# Output of a DFT surrogate for materials that may not exist

[ML-r2SCAN+rVV10 with HSE06 band edges] Co(0001)/β-gallia-type Ga₂O₃(010) interface: Schottky barrier height for electrons = 1.08 eV
[ML-r2SCAN+rVV10 with HSE06 band edges] CuPd(110)/TiO2-terminated SrTiO₃(001) interface: Schottky barrier height for electrons = 0.54 eV
[ML-r2SCAN+rVV10 with HSE06 band edges] Al(001)/PbO(001) interface: Schottky barrier height for electrons = 0.99 eV
[ML-r2SCAN+rVV10 with HSE06 band edges] Ir(111)/zinc blende-type SiC(110) interface: Schottky barrier height for electrons = 0.90 eV
[ML-r2SCAN+rVV10 with HSE06 band edges] K(110) on LaInO3(100) (orthorhombic perovskite structure): Schottky barrier height for electrons = 0.75 eV
[ML-r2SCAN+rVV10 with HSE06 band edges] Cu(001)/NaTaO₃(001) interface: Schottky barrier height for electrons = 0.19 eV
[ML-r2SCAN+rVV10 with HSE06 band edges] Fe(110)/Y₂Si₂O₇(110) interface: Schottky barrier height for electrons = 2.20 eV
[ML-r2SCAN+rVV10 with HSE06 band edges] Cu(001)/MgF₂(100) interface: Schottky barrier height for electrons = 2.56 eV
[ML-r2SCAN+rVV10 with HSE06 band edges] Na(110)/YAlO₃(010) interface: Schottky barrier height for electrons = 3.02 eV
[ML-r2SCAN+rVV10 with HSE06 band edges] Ir(001)/Sr₂TiO₄(001) interface: Schottky barrier height for electrons = 0.70 eV
[ML-r2SCAN+rVV10 with HSE06 band edges] V(110)/KCl(001) interface: Schottky barrier height for electrons = 1.43 eV
[ML-r2SCAN+rVV10 with HSE06 band edges] Pb(111)/KBr(001) interface: Schottky barrier height for electrons = 2.46 eV